Y2AlV8Cr [P4/mmm] by ML-r2SCAN => predicted band gap 0.00 eV
Ca2Si2Sb3P [C2] by ML-r2SCANh => predicted band gap 1.31 eV